| crystal | space group | functional | E_f [eV atom⁻¹] |
|---|---|---|---|
| Ru2Pd3Se4 | Fddd | ML-HSE06 | -0.3 |